Machine-learning estimates, not calculations

monoclinic hafnia (space group P2_1/c, #14), P on the O site paired with a missing Hf atom
functional: ML-predicted HSE06
complex binding energy (P_O′ + v_Hf′′′′ → (P_O–v_Hf)′′′′′, isolated defects minus complex): 0.11 eV